Compound	Symmetry	Case	Functional	Result
In2SrO4	Pna21	(110)-oriented surface	ML-DFT (r2SCAN)	ionization potential 5.18 eV
H2Ge2O3	Ama2	-	ML-r²SCAN+D4	bulk modulus 17.7 GPa